At the ML-r2SCAN+rVV10 level, PbZrO3(100) (Pbam) deposited on MgO(100) (Fm-3m) (remark: this method failed a lab check) shows an ideal work of separation (W_sep) of 0.53 J/m^2.

According to ML-r2SCAN+rVV10, MgSc2S4(110) (Fd-3m) deposited on Ca4Sb2O(001) (I4/mmm) (remark: this method failed a lab check) has an ideal work of separation (W_sep) of 0.66 J/m^2.

According to ML-r2SCAN+rVV10, MgAl2O4(100) (Fd-3m) deposited on TaAs2(10-1) (C2/m), fit 2 (remark: this method failed a lab check) has an ideal work of separation (W_sep) of 1.35 J/m^2.

At the ML-r2SCAN+rVV10 level, Al2O3(0001) (R-3c) deposited on MgCN2(01-12) (R-3m) (remark: this method failed a lab check) shows an ideal work of separation (W_sep) of 1.20 J/m^2.

At the ML-r2SCAN+rVV10 level, NaBr(110) (Fm-3m) deposited on SiGe(110) (F-43m) (remark: this method failed a lab check) shows an ideal work of separation (W_sep) of 0.52 J/m^2.

According to ML-r2SCAN+rVV10, PrPt2(100) (Fd-3m) deposited on HfO2(001) (Pbca) (remark: this method failed a lab check) has an ideal work of separation (W_sep) of 2.04 J/m^2.

According to ML-r2SCAN+rVV10, Li(110) (Im-3m) deposited on MgB4(100) (Pnma) (remark: this method failed a lab check) has an ideal work of separation (W_sep) of 1.76 J/m^2.

According to ML-r2SCAN+rVV10, Pnma Ca2SiO4(100) on I41/amd TiO2(112) (remark: this method failed a lab check) has an ideal work of separation (W_sep) of 0.89 J/m^2.

At the ML-r2SCAN+rVV10 level, Ni2Si(100) (Pnma) deposited on ZrGeO4(103) (I41/a), fit 3 (remark: this method failed a lab check) shows an ideal work of separation (W_sep) of 2.24 J/m^2.

According to ML-r2SCAN+rVV10, HfO2(11-1) (P21/c) deposited on Y2O3(110) (Ia-3) (remark: this method failed a lab check) has an ideal work of separation (W_sep) of 2.26 J/m^2.

According to ML-r2SCAN+rVV10, P6/mmm LaGa2(0001) on R-3m RbHoSe2(0001) (remark: this method failed a lab check) has an ideal work of separation (W_sep) of 0.40 J/m^2.

At the ML-r2SCAN+rVV10 level, F-43m InAs(110) on P42/mnm TiO2(110), fit 2 (remark: this method failed a lab check) shows an ideal work of separation (W_sep) of 0.45 J/m^2.

According to ML-r2SCAN+rVV10, BaHCl(001) (P4/nmm) deposited on RhS(10-10) (P63/mmc), fit 2 (remark: this method failed a lab check) has an ideal work of separation (W_sep) of 0.36 J/m^2.

At the ML-r2SCAN+rVV10 level, PtCoO2(01-12) (R-3m) deposited on BeSe(110) (F-43m) (remark: this method failed a lab check) shows an ideal work of separation (W_sep) of 0.86 J/m^2.

At the ML-r2SCAN+rVV10 level, PtGe(001) (Pnma) deposited on 4H SiC(10-10), fit 2 (remark: this method failed a lab check) shows an ideal work of separation (W_sep) of 2.74 J/m^2.

According to ML-r2SCAN+rVV10, Fd-3m LaNi2(100) on I41/a SrWO4(001) (remark: this method failed a lab check) has an ideal work of separation (W_sep) of 1.25 J/m^2.